Q: What does ML-r²SCAN give for a dilute Al solute in Cr (space group Im-3m)?
A: The heat of solution from its element is -0.40 eV.

Q: What does ML-r2SCAN with HSE06 band edges give for ScNiGa2 in contact with GaN(0001) (remark: this method failed a lab check)?
A: The electron barrier is 0.95 eV.

Q: What does ML-r²SCAN give for LiGeF5 (space group I41/acd)?
A: The hole mass is 9.4 m_e.

Q: What does ML-r2SCAN+rVV10 give for orthorhombic Ge2ON2(110) covered by β′-TaRu(111) (remark: this method failed a lab check)?
A: The work of separation is 3.42 J/m².